Crystal; Symmetry; Method; B0 [GPa]
HfSc4C4; P-3m1; ML-DFT-PBEsol; 134